Machine-learning estimates, not calculations

[ML-predicted r2SCAN+rVV10] tetragonal SrGa₄(112)/hexagonal Mg(101̄0): ideal work of separation = 1.28 J m⁻²
[ML-predicted r2SCAN+rVV10] Cmce Ga(111) on R3c BiAlO3(11-20) (remark: this method failed a lab check: work of separation): ideal work of separation = 1.27 J m⁻²
[ML-predicted r2SCAN+rVV10] Rh(001) on fluorite-type PbF₂(111) (remark: this method failed a lab check: a work of adhesion's change between two substrates): ideal work of separation = 0.98 J m⁻²
[ML-predicted r2SCAN+rVV10] tetragonal BaMoO₄(001)/hexagonal InGaO₃(0001): ideal work of separation = 0.66 J m⁻²
[ML-predicted r2SCAN+rVV10] tetragonal MnO₂(100)/cubic GeTe(100): ideal work of separation = 0.9 J m⁻²
[ML-predicted r2SCAN+rVV10] hexagonal CuS(0001)/cubic CdTe(100) (remark: this method failed a lab check: work of separation): ideal work of separation = 0.61 J m⁻²
[ML-predicted r2SCAN+rVV10] Au(001) on wolframite-type MgWO₄(010) (remark: this method failed a lab check: a work of adhesion's change between two substrates): ideal work of separation = 0.57 J m⁻²
[ML-predicted r2SCAN+rVV10] V(110) on N-terminated ε-Fe2N-type Ta₂N(112̄1) (remark: this method has passed no lab check, and failed one on pairs that react): ideal work of separation = 4.51 J m⁻²
[ML-predicted r2SCAN+rVV10] hexagonal Os(101̄0)/hexagonal CdSe(101̄0) (remark: this method failed a lab check: work of separation): ideal work of separation = 1.81 J m⁻²
[ML-predicted r2SCAN+rVV10] hexagonal Pt₂B(0001)/orthorhombic VB(010): ideal work of separation = 4.7 J m⁻²
[ML-predicted r2SCAN+rVV10] Im-3m Nb(110) on P6/mmm TaB2(10-12): ideal work of separation = 4.36 J m⁻²
[ML-predicted r2SCAN+rVV10] P63/mmc Cr2AlC(0001) on P42/mnm GeO2(100) (remark: this method failed a lab check: work of separation): ideal work of separation = 3.17 J m⁻²